Properties predicted by machine learning for real and hypothetical materials (not first-principles results).

| formula | space group | case | functional | remark | result |
|---|---|---|---|---|---|
| Al0.1875Ga0.8125N/In0.0625Al0.8125Ga0.125N grown on AlN(0001) | - | - | ML-HSE06 + SOC | this method failed a lab check | conduction-band edge of the second layer above that of the first layer 0.56 eV |
| iridium(001) deposited on carbon(110) (diamond type) | - | - | ML-r2SCAN+rVV10 with HSE06 band edges | - | Schottky barrier height for electrons 4.05 eV |
| triclinic C14H17FO4 | P1 | - | ML-r2SCAN+rVV10 | - | formation enthalpy -0.32 eV/atom |
| Ca2Co2Ge2C | Cm | - | ML-DFT-r2SCAN | - | predicted energy band gap 0.00 eV |
| amorphous Nb0.6B0.26Ti0.14O2.17 | - | - | ML-DFT-r2SCAN | a learned potential made the glass | low-frequency dielectric constant 18.1 |
| Sr3Zr2TiO9 | P3m1 | neutral O vacancy, O-rich | ML-DFT-r2SCAN | - | E_f 6.10 eV |
| hexagonal Sc6CuP2 | P-62m | - | ML-DFT-r2SCAN | - | formation enthalpy -0.81 eV/atom |
| orthorhombic BaHfWO6 | P2_12_12_1 | - | ML-DFT-r2SCAN | - | isotope-pure κph at T = 300 K, averaged over directions (BTE, r2SCAN) 1.67 W m⁻¹ K⁻¹ |